Surrogate-model predictions

ML-estimated hybrid DFT (HSE06) run on ceria (CeO2) (Fm-3m, no. 225), silicon-phosphorus pair (Si_O–P_Ce) finished: binding energy (positive if they attract) (between neutral defects) = 2.92 eV
ML-estimated hybrid DFT (HSE06) run on zinc-blende GeSi, oxygen-tin pair (O_i–Sn_Ge), compositionally ordered alloy finished: binding energy (positive if they attract) (Sn_Ge(0) + O_i(0) → Sn_Ge–O_i(0)) = 0.02 eV
ML-predicted hybrid DFT (HSE06) run on wurtzite GaN (P63mc), Hf on Ga's site next to S on N's site finished: binding energy (positive if they attract) (Hf_Ga(+1) + S_N(+1) → Hf_Ga–S_N(+2)) = -0.75 eV
estimated DFT (r2SCAN) run on diamond-cubic Ge (Fd-3m, no. 227), diffusion of interstitial bromine, +3 charge state finished: migration barrier = 1.73 eV